Crystal	Space group	Functional	Result
SnSb2Te(210)	P4/mmm	an ML model of the study of adsorption in HSE06+D4 (starting from r2SCAN+rVV10's structures)	E_ads of CO (HSE06+D4) -0.2 eV
Cs5NbWO3	Cmc21	ML-r2SCAN+rVV10	estimated VBM–CBM gap 0.0 eV